Surrogate-model predictions for possibly hypothetical materials (not calculations)

amorphous tantalum yttrium niobium oxide (Y/(Ta+Y+Nb) = 0.35, Nb/(Ta+Y+Nb) = 0.14)
functional: ML-r²SCAN with HSE06's shift
remark: a learned potential made the glass; this method failed a lab check
estimated E_Tauc: 4.62 eV

amorphous yttrium sodium oxide (Na/(Y+Na) = 0.43)
functional: ML-r²SCAN with HSE06's shift
remark: a learned potential made the glass; this method failed a lab check
estimated E_Tauc: 4.48 eV